Estimated by a model fitted to DFT

estimated hybrid DFT (HSE06) gives an interstitial Mn atom complexed with an interstitial Na atom in Si an association energy (energy released on pairing) for (Mn_i–Na_i)²⁺ formed from Mn_i⁺ + Na_i⁺ of -0.05 eV.

ML-predicted hybrid DFT (HSE06) predicts that Mg substituting for Si complexed with an interstitial Cu atom in quartz (SiO2) [P3221, No. 154] has an association energy (energy released on pairing) for (Mg_Si–Cu_i)⁻ formed from Mg_Si²⁻ + Cu_i⁺ of 2.9 eV.

ML-hybrid DFT (HSE06) gives C on O's site next to Cu on Hf's site in HfZrO4 [Pc] (an ordered alloy) an association energy (energy released on pairing) for E_F at the CBM of -0.69 eV.

estimated hybrid DFT (HSE06) predicts that Cd substituting for In complexed with Hf substituting for In in bixbyite In2O3 [Ia-3, No. 206] has an association energy (energy released on pairing) for (Cd_In–Hf_In)⁰ formed from Cd_In⁻ + Hf_In⁺ of 0.52 eV.

surrogate hybrid DFT (HSE06) predicts that B substituting for Zn complexed with Mg substituting for Ga in Ga1 In1 O4 Zn1 [P2/m, No. 10] (an ordered alloy) has an association energy (energy released on pairing) for E_F at the VBM of 0.34 eV.

ML-hybrid DFT (HSE06) gives Ba substituting for Zr complexed with Sn substituting for Zr in O4 Si1 Zr1 [I41/amd, No. 141] an association energy (energy released on pairing) for (Ba_Zr–Sn_Zr)⁻ formed from Ba_Zr⁻ + Sn_Zr⁰ of 0.34 eV.

ML-predicted hybrid DFT (HSE06) gives Lu on B's site next to Re on B's site in h-BN [P63/mmc] an association energy (energy released on pairing) for (Lu_B–Re_B)⁻ formed from Lu_B⁰ + Re_B⁻ of 1.05 eV.

estimated hybrid DFT (HSE06) gives Ca on Zr's site next to Zn on Zr's site in monoclinic ZrO2 [P21/c] an association energy (energy released on pairing) for Fermi level at the host's own trapped hole's level of 0.69 eV.

ML-predicted hybrid DFT (HSE06) predicts that an interstitial Fe atom complexed with an interstitial vanadium atom in Ga1 N1 has an association energy (energy released on pairing) for (Fe_i–vanadium_i)⁴⁺ formed from Fe_i⁺ + vanadium_i³⁺ of -1.09 eV.

estimated hybrid DFT (HSE06) gives Ag substituting for Al complexed with W substituting for Al in Al1 N1 an association energy (energy released on pairing) for neutral pair from neutral constituents of 5.19 eV.

surrogate hybrid DFT (HSE06) predicts that a Si-on-C antisite defect complexed with the C vacancy in 4H-SiC has an association energy (energy released on pairing) for (Si_C–V_C)⁰ formed from Si_C⁰ + V_C⁰ of 1.21 eV.

ML-estimated hybrid DFT (HSE06) gives C substituting for N complexed with In substituting for Si in beta-Si3N4 [P63/m, No. 176] an association energy (energy released on pairing) for (C_N–In_Si)²⁺ formed from C_N⁺ + In_Si⁺ of 1.27 eV.

surrogate hybrid DFT (HSE06) gives F substituting for O complexed with La substituting for Sc in bixbyite Sc2O3 an association energy (energy released on pairing) for E_F at midgap of 0.16 eV.

ML-hybrid DFT (HSE06) gives C substituting for S complexed with an interstitial Co atom in 2H-MoS2 an association energy (energy released on pairing) for E_F at the VBM of 0.58 eV.

surrogate hybrid DFT (HSE06) predicts that a vacancy of Y next to interstitial Fe in cubic Y2O3 [Ia-3] has an association energy (energy released on pairing) for (V_Y–Fe_i)³⁺ formed from V_Y⁰ + Fe_i³⁺ of 2.07 eV.

ML-estimated hybrid DFT (HSE06) predicts that Ag substituting for Zn complexed with C substituting for Zn in O1 Zn1 has an association energy (energy released on pairing) for (Ag_Zn–C_Zn)²⁺ formed from Ag_Zn⁰ + C_Zn²⁺ of 0.81 eV.